All values below are estimates from a machine-learned model of what the named method would give, not calculations or measurements. Some random noise has been added.

At the ML-predicted HSE06 level, the complex binding energy (neutral defects, positive if bound) for a pair made of copper substituting for lanthanum and rhenium substituting for lanthanum (Cu_La–Re_La) in hexagonal La2O3 is 1.2 eV.
Method: ML-predicted r2SCAN+rVV10; property: work of separation; structure: W(110) in contact with NbO(110) across an interface containing Cl at 14.0 atoms per nm² (remark: this method has passed no lab check, and failed one on pairs that react); value: 1.85 J m⁻².
When the Al_Ge substitutional defect at an interface site in the Yb/Ge(110) stack (remark: an idealized interface) is treated with ML-predicted r2SCAN, the segregation energy per dopant atom is about -1.2 eV.
The ML-predicted r2SCAN segregation energy for one Mn atom in an interstitial position at the boundary between SiGe(100) and a film of Rh2Ge (Co2Si type) (remark: an idealized interface) is -2.39 eV.
Within the ML-predicted r2SCAN approximation, the separation energy per unit area (after relaxation, impurity kept on the side that minimizes the energy) for AgMg(110) on N-terminated Ta2N(11-21) with a sheet density of 1.1e15 O atoms per cm² where the two meet (remark: not checked against measurements) takes the value about 1.4 J m⁻².
Within the ML-predicted r2SCAN+rVV10 approximation, the work of separation (relaxed separated slabs minus the joined interface, per unit area, with the impurity on its preferred side) for Pt(001)/RuO2(110) with O impurities at 4.1e14 cm⁻² between film and substrate (remark: this method has passed no lab check, and failed one on pairs that react) takes the value 2.4 J m⁻².
We report the ML-predicted r2SCAN solute segregation energy (energy with the dopant at its preferred interface site less that with it in the semiconductor) for the O_i defect in the interfacial region of Mo3Ga/Si(110) (remark: an idealized interface) as -0.5 eV.
